Estimated by a model fitted to DFT

Task: estimate the estimated r2SCAN+rVV10 result for a ThP(100) [Fm-3m]/ZnGa2Te4(100) [I-4] stack (remark: this method failed a lab check: work of separation).
Answer: work of separation 0.86 J/m^2

Q: What does estimated r2SCAN+rVV10 give for Pnnm NiSb2(110) on Pnma CaTiO3(001) (remark: this method failed a lab check: work of separation)?
A: The work of separation is 0.78 J/m^2.